These calculated values have been blurred a little, so none is exact

Q: What does approximate r2SCAN give for diffusing N interstitials [+3] in SnO2 (P42/mnm) (rutile)?
A: The rate-limiting migration barrier (along [0 0 1]) is 0.57 eV.

Task: estimate the approximate r2SCAN result for diffusing Co interstitials in charge state 0 in silicon (unpaired electrons: 1).
Answer: kinetic barrier to long-range diffusion (in all three dimensions) 0.6 eV

Task: estimate the approximate HSE06 result for a germanium atom occupying an aluminum site next to a vacancy on the aluminum site in wurtzite AlN (P63mc) (remark: v_Al can rearrange into a lower defect).
Answer: binding energy, neutral complex from neutral partners 3.73 eV

Q: What does approximate HSE06 give for a nearest-neighbor pair of the Ga vacancy and Zn in place of one Ga atom in zinc-blende GaSb (F-43m) (remark: the host may rearrange around Zn_Ga–v_Ga(0))?
A: The reaction energy gain for Zn_Ga(-1) + v_Ga(-1) + 2 h⁺ → Zn_Ga–v_Ga(0) is 0.44 eV.

Task: estimate the approximate HSE06 hybrid DFT result for a defect pair of Si-site vanadium and Si-site Sc in 4H-silicon carbide (P6_3mc, no. 186).
Answer: pairing energy for (Sc_Si-vanadium_Si)[+] from Sc_Si[0] + vanadium_Si[+] (isolated defects minus complex) 0 eV

Q: What does approximate HSE06 give for Al replacing a Ga atom next to a Ga vacancy in wurtzite GaN (P63mc)?
A: The location of ε(+1/0) above the valence band edge is 1.07 eV.

Task: estimate the approximate HSE06 result for the H_i-H_i complex in argutite (GeO2).
Answer: binding energy (attraction positive) for H_i(+1) + H_i(+1) → H_i–H_i(+2) -0.21 eV

Task: estimate the approximate HSE06 result for Al-site Be with an adjacent Al vacancy in charge state -4 in AlAs (zinc-blende) (remark: The guest and the vacancy have formal charges of one sign, so they may repel, and be kept together only by the definition).
Answer: diffusion barrier (in all three dimensions) 1.72 eV

Q: What does approximate HSE06 give for a nearest-neighbor pair of a vacancy on the selenium site and a V_Se vacancy in 2H-WSe2 (P63/mmc)?
A: The 0/-1 thermodynamic level below the CBM is 0.05 eV.

Task: estimate the approximate HSE06 result for hafnium substituting for aluminum next to zinc at an aluminum site in corundum (Al2O3) (remark: Hf_Al–Zn_Al(-2) is lower with its parts further apart).
Answer: -1/-2 level, VBM-referenced 8.21 eV

Task: estimate the approximate HSE06 result for a complex of the Mg-on-Si substitution and C on the Si sublattice at nearest-neighbour separation in β-Si3N4 (P63/m).
Answer: ε(-1/-2) − E_V 2.77 eV

Q: What does approximate HSE06 give for the F_O-W_In pair in InGaZnO4 (P2/m) (an ordered alloy) (remark: at or just beyond a band edge in HSE06)?
A: The ε(+2/+1) referenced to the valence band edge is 3.16 eV.

Task: estimate the approximate HSE06 result for the In_Ga-N_O complex in monoclinic Ga2O3.
Answer: binding energy of the neutral pair -0.69 eV

Task: estimate the approximate r2SCAN result for Na_int [+1] in rhombohedral LiTaO3.
Answer: migration enthalpy (in all three dimensions) 2.17 eV

Q: What does approximate HSE06 give for one H atom in an interstitial position and N occupying one B site on neighbouring sites in h-BN (P63/mmc) (remark: the host may rearrange around N_B–H_i(-1))?
A: The energy of the 0/-1 transition above the valence band top is 3.82 eV.

Task: estimate the approximate r2SCAN result for Fe on the In site paired with a In vacancy, q = -3 in zinc-blende InP (unpaired electrons: 5).
Answer: kinetic barrier to long-range diffusion (in all three dimensions) 1.63 eV

Task: estimate the approximate r2SCAN result for diffusing W interstitials with charge 0 in ZnS (F-43m) (zinc-blende) (remark: The program warned of excitonic_instability at the lowest form or on the highest hop, so an electronic state may not be the lowest; At the highest saddle the closed shell isn't the lowest electronic state; If the spin changes on the way, to 4 unpaired electrons, the barrier in r2SCAN could be as low as 0.61 eV; If the spin changes on the way, to 4 unpaired electrons, the barrier in HSE06 could be as low as 0.64 eV; If the spin changes on the way, to 2 unpaired electrons, the barrier in r2SCAN in the smaller cell could be as low as 0.98 eV).
Answer: long-range migration barrier (in all three dimensions) 1.21 eV

Q: What does approximate r2SCAN give for W migration by the vacancy mechanism in Mo (Im-3m) (bcc, on Mo's site, paired with a vacancy of Mo)?
A: The migration barrier (in all three dimensions) is 1.74 eV.

Task: estimate the approximate HSE06 result for a nearest-neighbor pair of interstitial H and Al at a Ti site in anatase (TiO2).
Answer: (+1/0) level measured from the valence band maximum 0.74 eV

Task: estimate the approximate HSE06 result for La on Zr's site next to W on Hf's site in Hf0.5Zr0.5O2 in hafnia's polar orthorhombic form, with Hf and Zr in alternate (001) planes (remark: some electrons of La_Zr–W_Hf(-4) may be the host's own).
Answer: transition level above valence band (-3/-4) 5.29 eV

Task: estimate the approximate HSE06 result for the 1NN complex of P at a site normally held by Ge with substitutional C on the Si site in SiGe, ordered as zinc blende (the real alloy is random) (remark: C_Si–P_Ge(0) can rearrange into a lower defect; C_Si(0) can rearrange into a lower defect).
Answer: charge-neutral pair binding energy -0.05 eV

Task: estimate the approximate HSE06 result for Ti on Mo's site in 2H-MoS2 (P63/mmc).
Answer: -1/-2 level, VBM-referenced 0.42 eV

Q: What does approximate HSE06 give for N on O's site next to Zr on Si's site in α-quartz SiO2?
A: The energy lowering upon pairing, N_O(+1) + Zr_Si(0) + h⁺ → N_O–Zr_Si(+2) is 1.54 eV.

Task: estimate the approximate HSE06 result for a complex of aluminum in place of one carbon atom and arsenic replacing a carbon atom in diamond (C).
Answer: pair binding energy at total charge 0 -0.29 eV